Values estimated by a neural network for known or invented materials

* Sc6SnP2Se3 (C2/m, monoclinic), (51-1)-oriented surface: ML-r²SCAN ΔE_ads(OOH) at the r²SCAN level 2.22 eV
* strontium thioaluminate (SrAl2S4) (Fddd, orthorhombic), (112)-oriented surface: an ML model of the study of adsorption in HSE06 (starting from r2SCAN+rVV10's structures) adsorption energy E_ads of CO calculated with the HSE06 hybrid functional -0.43 eV
* La3MnRuS7 (P21), (100) surface: an ML model of the study of adsorption in HSE06 (starting from r2SCAN's structures) energy of hydrogen adsorption with the Heyd–Scuseria–Ernzerhof (HSE06) functional -0.23 eV
* TaFe7NiB8Ru14 (Pnma, orthorhombic), (110)-oriented surface: an ML model of the study of adsorption in HSE06 (starting from r2SCAN's structures) energy of sulfur adsorption with the Heyd–Scuseria–Ernzerhof (HSE06) functional -2.54 eV
* Sc4Mg5 (I4/mmm, tetragonal), (112)-oriented surface: an ML model of the study of adsorption in HSE06 (starting from r2SCAN's structures) adsorption energy E_ads of COOH calculated with the HSE06 hybrid functional -2.95 eV
* Ni3Cd2 (I4/mmm), (001) surface: ML-RPBE Ead of C using RPBE 4.18 eV
* Hf8N5 (P-4m2, tetragonal), (001)-oriented surface: ML-BEEF-vdW, on RPBE's structures H adsorption energy (BEEF-vdW) -0.55 eV
* LiVCr2B9 (R-3m, rhombohedral), (0001)-oriented surface: ML-r²SCAN ΔE_ads(OOH) at the r²SCAN level 2.63 eV
* Ba2Pd6BiSb (C2/m, monoclinic), (20-1)-oriented surface: an ML model of the study of adsorption in HSE06 (starting from r2SCAN+rVV10's structures) energy of carbon adsorption with the Heyd–Scuseria–Ernzerhof (HSE06) functional 3.30 eV
* Tb4Bi3 (I-43d, cubic), (321)-oriented surface: ML-RPBE CH3 adsorption energy (RPBE) 0.00 eV
* LiMg3Mn(PO4)3 (C2/c, monoclinic), (10-1)-oriented surface: an ML model of the study of adsorption in HSE06 (starting from r2SCAN's structures) energy of oxygen adsorption with the Heyd–Scuseria–Ernzerhof (HSE06) functional 2.31 eV
* Y2Lu2CoC4 (Cmmm, orthorhombic), (010)-oriented surface: ML-r²SCAN ΔE_ads(NH3) at the r²SCAN level -1.06 eV
* L12-ordered CoPd3, (111)-oriented surface: an ML model of the study of adsorption in HSE06 (starting from r2SCAN's structures) adsorption energy E_ads of H2O calculated with the HSE06 hybrid functional -0.41 eV
* Zr5Bi3Si (P63/mcm, hexagonal), (10-10)-oriented surface: an ML model of the study of adsorption in HSE06+D4 (starting from r2SCAN's structures) energy change on nitrogen adsorption using the HSE06 hybrid functional with Grimme's D4 dispersion -2.18 eV
* Cu3Sn2O5 (C2/m, monoclinic), (101)-oriented surface: ML-RPBE Ead of O using RPBE 1.90 eV
* RbPt2Ga4 (Pnma, orthorhombic), (201)-oriented surface: ML-RPBE CO adsorption energy (RPBE) -0.67 eV
* Hf6Co12Si9Bi2S3 (P-6m2, hexagonal), (30-31)-oriented surface: ML-RPBE Ead of O using RPBE -1.21 eV
* K2InFe (Pbcm, orthorhombic), (110)-oriented surface: ML-r²SCAN ΔE_ads(NH3) at the r²SCAN level -0.43 eV
* V6Cr9Ge3S2 (P3m1, trigonal), (0001)-oriented surface: an ML model of the study of adsorption in HSE06 (starting from r2SCAN's structures) adsorption energy E_ads of CO calculated with the HSE06 hybrid functional -1.95 eV
* Hf8Te7 (I4mm, tetragonal), (103)-oriented surface: an ML model of the study of adsorption in HSE06 (starting from r2SCAN's structures) adsorption energy E_ads of CO calculated with the HSE06 hybrid functional -2.06 eV
* Nb3Rh4Cu (Pmma), (001) surface: ML-RPBE Ead of N using RPBE -0.86 eV
* ZrZnCu4Sn2 (Aem2, orthorhombic), (322)-oriented surface: ML-r²SCAN ΔE_ads(NH3) at the r²SCAN level -1.25 eV
* Mn5Co2Si (I4/mmm), (001) surface: ML-RPBE Ead of H using RPBE -0.44 eV
* rutile-type ruthenium oxide, (100)-oriented surface: an ML model of the study of adsorption in HSE06+D4 (starting from r2SCAN's structures) NH3 adsorption energy (HSE06+D4) -1.62 eV